Machine-learning estimates, not calculations

## monoclinic ordered Hf0.5Zr0.5O2 [Pc], germanium substituting for hafnium next to potassium in an interstitial position, an ordered alloy
ML-predicted hybrid DFT (HSE06) results
binding energy (positive if they attract) (Ge_Hf(0) + K_i(+1) → Ge_Hf–K_i(+1)): 0.56 eV

## theta-aluminium oxide, selenium substituting for oxygen next to strontium substituting for aluminum
ML-hybrid DFT (HSE06) results
binding energy (positive if they attract) (Se_O(0) + Sr_Al(-1) → Se_O–Sr_Al(-1)): 0.23 eV

## 4H-carborundum [P63mc], fluorine substituting for carbon next to a carbon interstitial
ML-estimated hybrid DFT (HSE06) results
binding energy (positive if they attract) (between neutral defects): 4.99 eV

## diamond cubic elemental silicon, aluminum substitutional next to a palladium substitutional
ML-hybrid DFT (HSE06) results
binding energy (positive if they attract) (Al_Si(-1) + Pd_Si(+2) → Al_Si–Pd_Si(+1)): 1.25 eV

## zinc-blende indium(III) phosphide, lutetium substituting for indium next to molybdenum substituting for indium
ML-hybrid DFT (HSE06) results
binding energy (positive if they attract) (Lu_In(0) + Mo_In(+3) → Lu_In–Mo_In(+3)): -0.06 eV

## cubic scandium(III) oxide, indium substituting for scandium next to tantalum substituting for scandium
ML-estimated hybrid DFT (HSE06) results
binding energy (positive if they attract) (between neutral defects): 0.19 eV

## diamond-cubic germanium, bismuth substitutional next to a chlorine substitutional
ML-predicted hybrid DFT (HSE06) results
binding energy (positive if they attract) (Bi_Ge(+1) + Cl_Ge(-1) → Bi_Ge–Cl_Ge(0)): 1.4 eV

## m-zirconium oxide, vacant oxygen site next to chromium in an interstitial position
estimated hybrid DFT (HSE06) results
binding energy (positive if they attract) (v_O(+2) + Cr_i(+2) → v_O–Cr_i(+4)): -0.23 eV

## beta-trisilicon tetranitride, magnesium substituting for silicon next to zirconium substituting for silicon
ML-estimated hybrid DFT (HSE06) results
binding energy (positive if they attract) (between neutral defects): 0.55 eV

## cuprite dicopper oxide, scandium substituting for copper next to a vacant oxygen site
surrogate hybrid DFT (HSE06) results
binding energy (positive if they attract) (Sc_Cu(+1) + v_O(0) → Sc_Cu–v_O(+1)): 0.23 eV

## rutile SnO2 [P42/mnm], interstitial Fe next to interstitial H
ML-hybrid DFT (HSE06) results
binding energy (positive if they attract) (Fermi level at the valence band's top): -1.04 eV

## wurtzite zinc(II) oxide [P63mc], aluminum substituting for zinc next to niobium substituting for zinc
ML-predicted hybrid DFT (HSE06) results
binding energy (positive if they attract) (between neutral defects): -0.5 eV

## alpha-stannous oxide, vacant tin site next to beryllium in an interstitial position
ML-estimated hybrid DFT (HSE06) results
binding energy (positive if they attract) (v_Sn(-2) + Be_i(+2) → v_Sn–Be_i(0)): 2.52 eV

## monoclinic indium gallium zinc oxide [P2/m], antimony substituting for indium next to a vacant gallium site, an ordered alloy
estimated hybrid DFT (HSE06) results
binding energy (positive if they attract) (Fermi level at the conduction band's bottom): 1.94 eV

## zinc-blende Si0.5Ge0.5 [F-43m], cobalt substituting for silicon next to a vacant silicon site, an ordered alloy
ML-hybrid DFT (HSE06) results
binding energy (positive if they attract) (Co_Si(-1) + v_Si(-1) → Co_Si–v_Si(-2)): 0.17 eV

## h-boron nitride [P63/mmc], gallium substituting for boron next to nickel in an interstitial position
ML-estimated hybrid DFT (HSE06) results
binding energy (positive if they attract) (Ga_B(-1) + Ni_i(-1) → Ga_B–Ni_i(-2)): 1.27 eV

## quartz (silicon dioxide) [P3221], barium substituting for silicon next to nitrogen substituting for oxygen
surrogate hybrid DFT (HSE06) results
binding energy (positive if they attract) (Ba_Si(-1) + N_O(0) → Ba_Si–N_O(-1)): 2.17 eV

## rhombohedral LaAlO3 [R-3c], interstitial La next to interstitial vanadium (V, which isn't a vacancy)
surrogate hybrid DFT (HSE06) results
binding energy (positive if they attract) (La_i(+2) + vanadium_i(0) → La_i–vanadium_i(+2)): 1.13 eV

## monoclinic HfO2 [P21/c], B on Hf's site next to Sc on Hf's site
ML-estimated hybrid DFT (HSE06) results
binding energy (positive if they attract) (Fermi level at the conduction band's bottom): -0.39 eV

## cubic diamond (carbon), carbon interstitial next to manganese in an interstitial position
ML-estimated hybrid DFT (HSE06) results
binding energy (positive if they attract) (between neutral defects): 5.68 eV

## zinc-blende gallium(III) arsenide [F-43m], vacant arsenic site next to vanadium in an interstitial position
estimated hybrid DFT (HSE06) results
binding energy (positive if they attract) (Fermi level at the valence band's top): 0.41 eV

## 2H-tungsten(IV) selenide, silicon substituting for tungsten next to hydrogen in an interstitial position
estimated hybrid DFT (HSE06) results
binding energy (positive if they attract) (Si_W(-1) + H_i(+1) → Si_W–H_i(0)): 0.81 eV

## 2H-aluminium nitride, gallium substituting for aluminum next to manganese substituting for aluminum
ML-estimated hybrid DFT (HSE06) results
binding energy (positive if they attract) (Ga_Al(0) + Mn_Al(-1) → Ga_Al–Mn_Al(-1)): -0.04 eV

## wurtzite gallium(III) nitride [P63mc], fluorine substituting for nitrogen next to titanium substituting for gallium
surrogate hybrid DFT (HSE06) results
binding energy (positive if they attract) (between neutral defects): 0.62 eV